Neural-network predictions for materials that may not exist:

crystal, symmetry, system, method, remark, result
As₄Ni₆ScZr, P4mm, -, ML-r²SCAN, -, bulk modulus 161 GPa
AuCr₄S₈, F4̄3m, -, ML-HSE06, -, estimated band gap 0.0 eV
Nb5B2P, I4/mcm, "neutral B vacancy, B-rich", ML-r²SCAN, -, formation energy 3.1 eV
CoPd₂Zn₆, I4/mmm, (001) face, ML-r²SCAN, -, surface energy 1.2 J/m²
AlGaMnN₆, P4₂nm, -, ML-HSE06, -, estimated band gap 0.8 eV
Ca₂Eu₂In₂N, I4₁/amd, "neutral vacancy on the nitrogen sublattice, N-rich conditions", ML-r²SCAN, -, formation energy 2.9 eV
GaGeS₁₆V₈, P2, -, ML-r²SCAN+rVV10, -, electron effective mass 4 electron masses
Ge₄Rh₂Ru₃, Cmcm, -, ML-r²SCAN, -, estimated band gap 0.0 eV
Be₅Mo₅Si₄Sn₂, I4/mcm, -, ML-r²SCAN, -, bulk modulus 159 GPa
O₁₂SeSr₂TeZr₂, Cmcm, -, ML-r²SCAN, -, shear modulus 56 GPa
a-Fe₀.₇₃Y₀.₁₆Ge₀.₁₁, -, -, ML-r²SCAN, a learned potential made the glass, density 6.8 g/cm³
Br₇Ca₂Na₃, Cmc2₁, (010) face, ML-r²SCAN, -, ionization energy 7.0 eV
CoF₂O₆S₂, Cmcm, -, ML-r²SCAN+U, -, formation energy -1.7 eV per atom
ZnTe, F-43m, "Zn migration by the interstitial mechanism, charge: 2, path: the easiest", ML-r²SCAN+rVV10 on a learned potential's paths, -, migration barrier 0.4 eV
"cubic cobalt disilicide (110)/orthorhombic SrSn(010) interface, coincidence cell 2", -, -, ML-r²SCAN+rVV10, this method failed a lab check, work of separation 1.4 J/m²
CuLi₂Pd₂Rh₂Sc, F4̄3m, -, ML-r²SCAN, -, plasma frequency 5.0 eV
BiSc₀.₅Al₀.₅O₃/lead titanate heterojunction on a (001) NdGaO₃ substrate, -, -, an ML model of a dielectric-dependent hybrid with spin–orbit coupling, this method failed a lab check, electron barrier from the first layer into the second -0.6 eV
RbPbClO2, I41/a, "Pb and Rb on each other's sites, charge: 0", ML-r²SCAN, -, energy to exchange two nearby atoms 2.0 eV
non-crystalline silicon strontium aluminum oxynitride (Si₀.₅₉Sr₀.₂₃Al₀.₁₈O₁.₃₂₈N₀.₂₃₄), -, -, ML-r²SCAN, a learned potential made the glass, formation energy -2.8 eV/atom
non-crystalline Nb₀.₅₇Bi₀.₂₇Sn₀.₁₆O₂.₁₅, -, -, ML-r²SCAN, a learned potential made the glass, static dielectric constant 24
tetragonal bismuth oxytelluride (103) with a cubic germanium telluride (111) overlayer, -, -, ML-r²SCAN+rVV10 with HSE06 band edges, -, valence offset (film less substrate) 0.8 eV
AsCdCuK₅Sb₂, P2₁2₁2, -, ML-HSE06, -, electronic permittivity 6.4
trigonal tantalum hemicarbide (0001)/ScRu₂(111) (Fd3̄m) interface, -, -, ML-r²SCAN+rVV10, this method failed a lab check, work of separation 5.3 J/m²
non-crystalline Ti₀.₅₄K₀.₂₄Si₀.₁₇Sr₀.₀₅O₁.₅₉, -, -, ML-r²SCAN with HSE06's shift, a learned potential made the glass; this method failed a lab check, estimated Tauc gap 4.4 eV
β-Al₀.₇₅In₀.₅Ga₀.₇₅O₃/β-Ga₁.₂₅Al₀.₇₅O₃ heterojunction on a (2̄01) β-AlIn₀.₂₅Ga₀.₇₅O₃ substrate, -, -, an ML model of a dielectric-dependent hybrid with spin–orbit coupling, this method failed a lab check, hole barrier from the first layer into the second 0.4 eV
CIn₂Rh₆, P4/mmm, (111) face, ML-r²SCAN, -, work function 4.8 eV
Bi₃Ni/a-Al₂O₃ stack, -, -, ML-r²SCAN, a learned potential made the glass, unrelaxed work of separation 0.2 J/m²
Ag₂GaLa₃Ru₂Zn₈, P4/mmm, -, ML-r²SCAN, -, shear modulus 32 GPa
non-crystalline S₀.₄₂Si₀.₃₄Al₀.₂₄, -, -, ML-r²SCAN, a learned potential made the glass, static dielectric constant 9
Ba3AgSi2O8, C2/m, "neutral O vacancy, O-rich", ML-r²SCAN, -, formation energy 1.6 eV
Li6Ni2CuN3, C2/m, (131) surface, ML-PBEsol, -, surface energy 0.7 J/m²
non-crystalline Si₀.₄₃Ta₀.₄₁Zr₀.₁₆O₂.₂₁, -, -, ML-r²SCAN with HSE06's shift, a learned potential made the glass; this method failed a lab check, estimated Tauc gap 5.1 eV